Surrogate-model predictions for materials that may not exist (not simulated directly)

When TiSi$_{2}$ (001) (Cmcm) grown on Nb (110) is calculated with ML-r2SCAN+rVV10 (remark: this method failed a lab check), the interfacial work of separation is 4.09 J m⁻².
We ran ML-r2SCAN on Ni$_{4}$Cu$_{6}$Sc$_{3}$Tb$_{5}$Ca$_{3}$ (C2/m) and found that its plasma frequency is 2.37 eV.
We ran ML-r2SCAN+rVV10 on Al (001) in contact with ZrSi$_{2}$ (001) (remark: this method failed a lab check) and found that its interfacial work of separation is 2.18 J m⁻².
When Ag (111) in contact with Ti-terminated Ti$_{2}$AlC (0001) is calculated with ML-r2SCAN+rVV10 (remark: this method failed a lab check), the interfacial work of separation is 3.33 J m⁻².
We ran ML-r2SCAN on erbium orthoniobate (C2/c) (for T = 300 K) and found that its lattice thermal conductivity without isotope scattering is 5.0 W/mK.
When Mo5Si3 (P63/mcm) is calculated with ML-r2SCAN (remark: without LO-TO splitting), the highest-frequency Γ mode without LO–TO splitting is 440 cm⁻¹.
When the zirconium cobalt tin telluride Zr$_{2}$Co$_{2}$SnTe (Pmc2$_{1}$) is calculated with ML-r2SCAN+rVV10, the E$_{f}$ is -0.45 eV atom⁻¹.
We ran ML-r2SCAN on the (010) surface of Be2SrAl6Si2O16 (C2) and found that its specific surface energy is 1.63 J m⁻².